Values estimated by a neural network for materials that may not exist.

ML-r2SCAN+rVV10 run on NaCl-type HoAs (100)/cubic SrPd2 (110) interface (remark: this method failed a lab check) finished: work of separation = 1.8 J/m²
ML-r2SCAN+rVV10 run on inverse perovskite Ti3InN (100)/L12 ScRh3 (100) interface (remark: this method failed a lab check) finished: work of separation = 5.3 J/m²
ML-r2SCAN+rVV10 run on cubic Ir (100)/tetragonal Si3Ge (110) [diamond structure (100)] interface (remark: this method failed a lab check) finished: work of separation = 5.3 J/m²
ML-r2SCAN+rVV10 run on rhombohedral Ba3As2O8 (0001)/rhombohedral CuRhO2 (01-12) interface (remark: this method failed a lab check) finished: work of separation = 0.7 J/m²